Estimates for ideal, clean interfaces

According to estimated r2SCAN+rVV10, C2/m CoGe(100) on F-43m BN(100) (remark: this method failed a lab check: work of separation) has a work of separation (WoS) of 2.74 J/m^2.

At the estimated r2SCAN+rVV10 level, Al(111)/La2SiO5(100) (remark: this method failed a lab check: a work of adhesion's change between two substrates) shows an interfacial cleavage energy of 1.03 J/m^2.

At the estimated r2SCAN+rVV10 level, Pm-3m PbTiO3(100) on R-3m Sr3P2O8(0001) shows a work of separation (WoS) of 0.83 J/m^2.

At the estimated r2SCAN+rVV10 level, Ni(001)/LaScO3(100) (remark: this method failed a lab check: a work of adhesion's change between two substrates) shows an interfacial cleavage energy of 1.79 J/m^2.